# A fitted model's guesses for possibly hypothetical materials (not first-principles results)

At the ML-r2SCAN+rVV10 with HSE06 band edges level, a C-for-As substitution in rhombohedral ZnInAsSe (R3m) (remark: further charges may be stable) shows a (0/-1) acceptor level above the valence band of 0.02 eV.
At the ML-r2SCAN with HSE06 band edges level, a vacant O site in monoclinic Sr$_9$K$_2$Zn$_4$O$_{14}$ (C2/m) (remark: further charges may be stable) shows a (0/-1) acceptor level above the valence band of 4.14 eV.
According to ML-HSE06, a C-for-N substitution in cubic GaN (gallium nitride) (F$\bar{4}$3m) (remark: further charges may be stable) has a (0/-1) acceptor level above the valence band of 0.97 eV.
According to ML-r2SCAN+rVV10 with HSE06 band edges, a vanadium-for-W substitution in orthorhombic WMoS$_4$ (Amm2) (remark: further charges may be stable) has a (0/-1) acceptor level above the valence band of 0.09 eV.
According to ML-r2SCAN+rVV10 with HSE06 band edges, N on Se's site in HfSe3 (P21/m) (remark: further charges may be stable) has a (0/-1) acceptor level above the valence band of 0.39 eV.
According to ML-r2SCAN+rVV10 with HSE06 band edges, an O-for-Se substitution in cubic GeSi$_4$Se$_6$ (F$\bar{4}$3m) (remark: further charges may be stable) has a (0/-1) acceptor level above the valence band of 1.96 eV.
According to ML-r2SCAN+rVV10 with HSE06 band edges, a Ni-for-Li substitution in orthorhombic Li$_2$V$_2$SeS$_3$ (Pmc2$_1$) (remark: further charges may be stable) has a (0/-1) acceptor level above the valence band of 1.28 eV.
According to ML-HSE06, a H interstitial in monoclinic Lu$_2$WO$_6$ (P2/c) (remark: further charges may be stable) has a (0/-1) acceptor level above the valence band of 4.46 eV.
At the ML-r2SCAN+rVV10 with HSE06 band edges level, the Ca self-interstitial in monoclinic Ca$_5$SnTe$_6$ (C2/m) (remark: further charges may be stable) shows a (0/-1) acceptor level above the valence band of 2.04 eV.
According to ML-HSE06, a W-for-Ta substitution in orthorhombic Ta$_2$AsS$_{10}$ (P2$_1$2$_1$2) (remark: further charges may be stable) has a (0/-1) acceptor level above the valence band of 1.70 eV.
At the ML-r2SCAN with HSE06 band edges level, Li on Zn's site in SrZn7O8 (Cm) (remark: further charges may be stable) shows a (0/-1) acceptor level above the valence band of 0.62 eV.
According to ML-r2SCAN with HSE06 band edges, a C-for-N substitution in monoclinic Li$_3$GaN$_2$ (lithium gallium nitride) (P2$_1$/c) (remark: further charges may be stable) has a (0/-1) acceptor level above the valence band of 1.54 eV.
At the ML-DD-RSH-CAM level, a vacant Ni site in tetragonal Ni$_2$BeGeTe$_4$ (I$\bar{4}$) (remark: further charges may be stable) shows a (0/-1) acceptor level above the valence band of 0.15 eV.
According to ML-HSE06, a Li-for-Sr substitution in hexagonal Sr$_3$GaN$_3$ (P6$_3$/m) (remark: further charges may be stable) has a (0/-1) acceptor level above the valence band of 0.51 eV.
According to ML-HSE06, a S-for-P substitution in monoclinic CdP$_4$ (cadmium tetraphosphide) (P2$_1$/c) (remark: further charges may be stable) has a (0/-1) acceptor level above the valence band of 0.66 eV.
At the ML-r2SCAN with HSE06 band edges level, a Mg-for-In substitution in trigonal Cu$_2$InGaO$_4$ (P$\bar{3}$m1) (remark: further charges may be stable) shows a (0/-1) acceptor level above the valence band of 0.41 eV.
According to ML-r2SCAN with HSE06 band edges, a Cu-for-Ta substitution in orthorhombic CsTaB$_2$O$_6$ (Pmn2$_1$) (remark: further charges may be stable) has a (0/-1) acceptor level above the valence band of 1.59 eV.
At the ML-r2SCAN with HSE06 band edges level, a Cd-for-Au substitution in monoclinic AuAsSe (P2$_1$/c) (remark: further charges may be stable) shows a (0/-1) acceptor level above the valence band of 0.17 eV.
At the ML-HSE06 level, an In-for-Sn substitution in monoclinic Be$_2$Sn$_2$As$_3$P (C2) (remark: further charges may be stable) shows a (0/-1) acceptor level above the valence band of 0.01 eV.
At the ML-r2SCAN with HSE06 band edges level, As on the Ge site in triclinic NaZnGe$_4$As$_3$P$_2$ (P$\bar{1}$) (remark: further charges may be stable) shows a (0/-1) acceptor level above the valence band of 0.99 eV.
According to ML-r2SCAN with HSE06 band edges, a Si-for-As substitution in sperrylite (platinum diarsenide) (remark: further charges may be stable) has a (0/-1) acceptor level above the valence band of 0.00 eV.
According to ML-DD-RSH-CAM, a C-for-As substitution in rhombohedral CdGa$_4$As$_4$S (R3m) (remark: further charges may be stable) has a (0/-1) acceptor level above the valence band of 0.02 eV.
According to ML-DD-RSH-CAM, a N-for-O substitution in monoclinic Sr$_2$BiScO$_6$ (P2$_1$/c) (remark: further charges may be stable) has a (0/-1) acceptor level above the valence band of 3.28 eV.
At the ML-HSE06 level, a vacant Ca site in trigonal Ca$_2$Bi$_2$S$_5$ (P$\bar{3}$m1) (remark: further charges may be stable) shows a (0/-1) acceptor level above the valence band of 0.14 eV.